Surrogate-model predictions for materials that may not exist (not first-principles results)

crystal & symmetry & system & theory & electron band mass [mₑ] \\
\hline
TlCaCl3 & Pnma & carriers: electrons & ML-HSE06 with spin-orbit coupling where it matters, over all directions & 0.8 \\
Cs$_2$SrCdI$_6$ & P2$_1$/c & - & ML-r2SCAN+rVV10 & 0.5 \\
Cs$_2$KMg$_2$H$_7$ & I4/mmm & - & ML-r²SCAN & 0.6 \\
Rb$_2$Ca$_2$SbP & P4mm & - & ML-r2SCAN+rVV10 & 0.3 \\
Gd$_3$YO$_6$ & Cmc2$_1$ & - & ML-r²SCAN & 1.8 \\
C$_{10}$H$_{18}$BF$_3$CsO$_3$PS & P-1 & - & ML-r2SCAN+rVV10 & 7 \\
HgV$_2$O$_6$ & C2/m & - & ML-r2SCAN+rVV10 & 2.4 \\
Hg$_3$S$_2$F$_2$ & I2$_1$3 & - & ML-r²SCAN & 0.4 \\
Zn$_3$EuBr$_4$F$_4$ & P4mm & - & ML-r²SCAN & 0.4 \\
Ca$_4$MgCd$_3$Se$_8$ & P2/c & - & ML-r2SCAN+rVV10 & 0.24 \\
Tl5Cd5Br4Cl6F5 & P21/m & - & ML-r2SCAN+rVV10 & 0.7 \\
CaSrO$_2$ & P4/mmm & - & ML-r²SCAN & 0.5 \\
PH$_{12}$C$_8$NO$_3$ & P1 & - & ML-r2SCAN+rVV10 & 5 \\
Mn4YLa7Li4Se20 & P1 & - & ML-r²SCAN & 3 \\
SrB$_2$Te$_4$ & Cccm & - & ML-r²SCAN & 0.4 \\
CsGa$_{11}$Sb$_{12}$ & C2 & - & ML-r2SCAN+rVV10 & 0.11 \\